# Estimates from a network trained on simulations for materials that may not exist (not simulated directly)

compound; theory; remark; result
junction between Sr0.5Pb0.5Zr0.75Hf0.25O3 and PbSn0.75Ti0.25O3, coherently strained to (001)-oriented BaSnO3; an ML model of a dielectric-dependent hybrid+SOC; this method failed a lab check; VBO (Sr0.5Pb0.5Zr0.75Hf0.25O3 relative to PbSn0.75Ti0.25O3) 0.21 eV
junction between SrHfO3 and LaAl0.75Lu0.25O3, coherently strained to (001)-oriented PbHf0.75Ti0.25O3; an ML model of a dielectric-dependent hybrid+SOC; this method failed a lab check; VBO (SrHfO3 relative to LaAl0.75Lu0.25O3) -0.66 eV
junction between SrTiO3 and AgTaO3, coherently strained to (001)-oriented Sr0.5Pb0.5Hf0.5Sn0.5O3; an ML model of a dielectric-dependent hybrid+SOC; this method failed a lab check; VBO (SrTiO3 relative to AgTaO3) -0.11 eV
β-In0.5Ga1.5O3/β-Al0.25In0.25Ga1.5O3 on β-Ga2O3(010); an ML model of a dielectric-dependent hybrid+SOC; this method failed a lab check; VBO (β-In0.5Ga1.5O3 relative to β-Al0.25In0.25Ga1.5O3) 0.03 eV
junction between Ba0.5Sr0.5Zr0.5Sn0.5O3 and Ba0.5Pb0.5Zr0.5Hf0.5O3, coherently strained to (001)-oriented Ba0.5Pb0.5Zr0.5Hf0.5O3; an ML model of a dielectric-dependent hybrid+SOC; this method failed a lab check; VBO (Ba0.5Sr0.5Zr0.5Sn0.5O3 relative to Ba0.5Pb0.5Zr0.5Hf0.5O3) -0.91 eV
junction between K0.5Na0.5TaO3 and LaAl0.75Lu0.25O3, coherently strained to (001)-oriented LaGaO3; an ML model of a dielectric-dependent hybrid+SOC; this method failed a lab check; VBO (K0.5Na0.5TaO3 relative to LaAl0.75Lu0.25O3) -0.49 eV
junction between CaSnO3 and SrSnO3, coherently strained to (001)-oriented K0.5Ag0.5TaO3; an ML model of a dielectric-dependent hybrid+SOC; this method failed a lab check; VBO (CaSnO3 relative to SrSnO3) -0.06 eV
junction between YInO3 and LaScO3, coherently strained to (001)-oriented Ba0.5Pb0.5HfO3; an ML model of a dielectric-dependent hybrid+SOC; this method failed a lab check; VBO (YInO3 relative to LaScO3) 0.11 eV